# Approximate values from a learned model for materials that may not exist (not calculations)

amorphous Sn–Pb–In–As (41 at.% Sn, 31 at.% Pb, 20 at.% In and 8 at.% As) | ML-r²SCAN with HSE06's shift (remark: a learned potential made the glass; this method failed a lab check) | predicted Tauc gap: 0.57 eV
largely disordered AuHf/HfSiO$_4$ | ML-DFT (r2SCAN) (remark: a learned potential made the glass) | work of separation W$_{sep}$ without relaxation: 2.67 J/m²
LiIn3Ge2Se2 (space group P-4m2), interstitial Li | an ML model of the study of a defect (r²SCAN+rVV10, against HSE06's band edges) (remark: further charges may be stable) | mid-gap defect formation energy in the most favourable chemical-potential limit: 0.10 eV
GdNiO$_3$ (gadolinium nickelate) (space group Pm$\bar{3}$m, No. 221) | ML-r²SCAN+U | rigidity modulus: 96 GPa